Surrogate-model predictions

monoclinic HfO2, S on the O sublattice and one Re atom in place of a host Hf atom on neighbouring sites | surrogate HSE06 | energy released by the reaction Re_Hf(+3) + S_O(0) → Re_Hf–S_O(+3) 0.61 eV